{"compound": "amorphous In37Ge18Sc32Se13", "method": "ML-r2SCAN+rVV10", "remark": "a learned potential made the glass", "mass density [g/cc]": 5.5}
{"compound": "Mo–Ta–Si amorphous alloy (51 at.% Mo, 32 at.% Ta and 17 at.% Si)", "method": "ML-r2SCAN", "remark": "a learned potential made the glass", "mass density [g/cc]": 11.4}